# Values estimated by a neural network for possibly hypothetical materials (not simulated directly)

With ML-DFT-r2SCAN, we obtain for amorphous Ta66B13P21 (remark: a learned potential made the glass) an average bond length of 2.795 Å. Calculations on amorphous As75Bi17Ga8 oxide with ML-r2SCAN+rVV10 (remark: a learned potential made the glass) yield an average bond length of 1.920 Å. Calculations on amorphous In37C22N30H11 (2.798 g/cc) with ML-r2SCAN+rVV10 (remark: a learned potential made the glass) yield an average bond length of 2.029 Å. Calculations on amorphous Y61Al39 oxide with ML-r2SCAN+rVV10 (remark: a learned potential made the glass) yield an average bond length of 2.149 Å. With ML-DFT-r2SCAN, we obtain for amorphous Fe30B18P52 (remark: a learned potential made the glass) an average bond length of 2.287 Å. Calculations on amorphous Co61Sr11B28 with ML-DFT-r2SCAN (remark: a learned potential made the glass) yield an average bond length of 2.521 Å. With ML-r2SCAN+rVV10, we obtain for amorphous N58Si37O5 at 2.909 g/cm³ (remark: a learned potential made the glass) an average bond length of 1.741 Å. With ML-r2SCAN+rVV10, we obtain for amorphous Bi33C39H28 (1.954 g/cc) (remark: a learned potential made the glass) an average bond length of 2.230 Å. Calculations on amorphous Si66N20H14 (3.318 g/cc) with ML-r2SCAN+rVV10 (remark: a learned potential made the glass) yield an average bond length of 2.040 Å. Calculations on amorphous Al35Ge32Sn22Ga11 oxide with ML-r2SCAN+rVV10 (remark: a learned potential made the glass) yield an average bond length of 1.885 Å. With ML-r2SCAN+rVV10, we obtain for amorphous In32Ga31Al25Zn12 oxide (remark: a learned potential made the glass) an average bond length of 1.979 Å. With ML-r2SCAN+rVV10, we obtain for amorphous 35.1Nb2O5·40.5TiO2·24.3PbO (remark: a learned potential made the glass) an average bond length of 2.074 Å. With ML-r2SCAN+rVV10, we obtain for amorphous 91.9BaO·8.1In2O3 (remark: a learned potential made the glass) an average bond length of 2.608 Å. With ML-r2SCAN+rVV10, we obtain for amorphous Ge11In7S73Te9 (remark: a learned potential made the glass) an average bond length of 2.310 Å. Calculations on amorphous Ga9Ge15Se76 with ML-r2SCAN+rVV10 (remark: a learned potential made the glass) yield an average bond length of 2.385 Å. Calculations on amorphous Ag7As18Se75 with ML-r2SCAN+rVV10 (remark: a learned potential made the glass) yield an average bond length of 2.469 Å.